At the ML-r2SCAN+D3 level, melt-quenched amorphous Te₀.₅₄As₀.₂₁Si₀.₁₇Se₀.₀₈ (remark: a learned potential made the glass) shows an estimated Eg (without band tails) of 1.23 eV.

According to ML-r2SCAN, a (210) slab of Ac₉Y₅Sb₄Ir₃ in No. 83 has a vacuum work function of 2.87 eV.

At the ML-r2SCAN level, Ca₃Ag₄Si₃ in No. 12 shows a plasma frequency of 3.52 eV.

At the ML-r2SCAN+rVV10 level, a film of HfC(100) on c-BN(110) (remark: this method failed a lab check) shows a work of separation per unit area of 0.88 J/m^2.

According to ML-HSE06, a (301) slab of Rb₂MgTe₅ in No. 140 (from the bulk band edges) has an ionization potential (IP) of 4.32 eV.

According to ML-r2SCAN+rVV10, melt-quenched amorphous Zr₀.₇₉La₀.₂₁O₁.₉ (remark: a learned potential made the glass) has a density of 5.67 g/cm3.

According to ML-r2SCAN with HSE06 band edges, a lithium atom occupying a magnesium lattice site in magnesium diselenite in No. 60 (remark: further charges may be stable) has an E(-/0) - E_VBM of 0.70 eV.

At the ML-r2SCAN level, Zn(OH)₂·H₂O in No. 9 shows a bulk modulus K of 35.1 GPa.

At the ML-HSE06 with spin-orbit coupling where it matters, over all directions level, In₇GaP₈ in No. 216 shows a me* of 0.097 m0.

At the ML-r2SCAN+rVV10 level, Sr2V5Zn6SbO23 in P21/c shows an estimated E_gap of 3.34 eV.

At the ML-r2SCAN+rVV10 level, melt-quenched amorphous Si₀.₅₆Se₀.₂₆Hf₀.₁₈ (remark: a learned potential made the glass) shows a density of 5.40 g/cm3.

According to ML-r2SCAN with HSE06 band edges, a missing oxygen atom in Sr₃Tb₆Mg₃MnS₁₂O₄ in No. 215 (in the growth environment that most promotes this defect) (remark: further charges may be stable) has a midgap formation energy of 1.00 eV.

According to ML-r2SCAN+rVV10, a film of Ag₂F(011̄1) on InGaP₂(100) [zincblende (110)] (remark: this method failed a lab check) has a work of separation per unit area of 1.32 J/m^2.

According to ML-r2SCAN, the La–Al antisite pair in La₂In₃Al in No. 69 (charge: 0) has a total energy change on exchanging the positions of two nearby atoms of 2.59 eV.

According to ML-r2SCAN and r2SCAN+rVV10, SrCaLaAl₄SbSe₈ in No. 160 has a low-frequency dielectric constant of 11.5.

According to ML-r2SCAN with HSE06's shift, melt-quenched amorphous Ca₀.₆₄Te₀.₃₆O₁.₃₆ (remark: a learned potential made the glass; this method failed a lab check) has an estimated Tauc gap of 3.86 eV.